Estimates, from a fitted model

# ML-estimated melting point [K]
TeSbCl | 670
Fe2NdGe16 | 930
CrSbPt | 1400
GdSi2 | 1800
Ni2FeIn | 1300
Co3Ga | 1400
Cl4SeO | 260
ZnAg2Te4Si | 1000
Tl2SnP2S6 | 820
GdNaCl4 | 870
LuFeH3C5O4 | 920
Fe0.86Cu0.14 | 1500
Ni2Nb | 1700
AsBr3O | 330
CoBr3 | 500
EuBr3 | 880
ScAg2I5 | 800
Bi6O25Ti8 | 1500
BiSb0.12B0.03 | 530
Ca0.95Sr0.05F2 | 1600
SnRb3Br5 | 750
Cr2N3 | 1800
BiEr2 | 2000
Mo7Cu6K6O30 | 1100
PrRb3Br6 | 970
CrC3O3 | 970
Cs3Zn2H12C5N13 | 690
EuK3Br6 | 910
MgCaF4 | 1300
ZrSiGe | 1800
Ni2Ti | 1500
Cu8Gd3Ca4 | 940